Estimated by a model fitted to DFT

Compound & Method & Remark & Interfacial work of separation [J m-2] \\
\hline
hexagonal NbN(10-10) with an orthorhombic ScGe2(010) overlayer & estimated r2SCAN+rVV10 & - & 2.26 \\
rhombohedral RbDyO2(0001) with an orthorhombic PtGe(011) overlayer & estimated r2SCAN+rVV10 & this method failed a lab check: work of separation & 0.56 \\
rhombohedral AgScO2(11-20) with a rhombohedral MgCN2(01-12) overlayer & estimated r2SCAN+rVV10 & - & 1.12 \\
body-centered cubic V(110) with a cubic Ba3SnO(110) overlayer & estimated r2SCAN+rVV10 & - & 1.04 \\
Pm-3m LaPd3(111) on Pmn21 AgCu2PS4(110) & estimated r2SCAN+rVV10 & this method failed a lab check: work of separation & 1.31 \\
rhombohedral CuInO2(11-20) with a hexagonal Ta2AlC(0001) overlayer & estimated r2SCAN+rVV10 & this method failed a lab check: work of separation & 3.51 \\
tetragonal HfH2(112) with a cubic AuZn(110) overlayer & estimated r2SCAN+rVV10 & - & 2.39 \\
Fm-3m Al(111) on P212121 BaGeO3(001) & estimated r2SCAN+rVV10 & this method failed a lab check: work of separation & 0.94 \\